Surrogate-model predictions

low quartz (SiO2), extra Li atom between lattice sites and the Li interstitial on neighbouring sites by ML-HSE06 => binding energy (positive if they attract) (between neutral defects) 3.75 eV